According to ML-r²SCAN with HSE06 band edges, HfGe in contact with H-terminated diamond(001) (remark: this method failed a lab check) has an n-type Schottky barrier height of 4.77 eV.

According to ML-r²SCAN with HSE06 band edges, Ti5Si3 in contact with H-terminated diamond(001) (remark: this method failed a lab check) has an n-type Schottky barrier height of 4.91 eV.

At the ML-r²SCAN with HSE06 band edges level, Pd3B in contact with ZnO(0001) (remark: this method failed a lab check) shows an n-type Schottky barrier height of 0.15 eV.

At the ML-r²SCAN with HSE06 band edges level, PtSn2 in contact with Si(111), with segregated Sc (remark: this method failed a lab check) shows an n-type Schottky barrier height of 0.49 eV.